Estimated by a model fitted to DFT

rutile GeO2, interstitial Co atom next to a Ga dopant on a Ge site by surrogate HSE06 (remark: shallow levels aren't counted) -> transition level above valence band (+1/0) 2.83 eV
gallium nitride GaN, interstitial Li atom next to a F dopant on a N site by ML-HSE06 (remark: shallow levels aren't counted) -> transition level above valence band (+3/+1) 1.96 eV
monoclinic HfO2 in P21/c, monoclinic, Mo dopant on a Hf site next to a Ba dopant on a Hf site by estimated HSE06 (remark: shallow levels aren't counted) -> transition level above valence band (-1/-2) 3.77 eV
4H-SiC, Sn dopant on a Si site next to a B dopant on a C site by estimated HSE06 (remark: shallow levels aren't counted) -> transition level above valence band (0/-1) 0.93 eV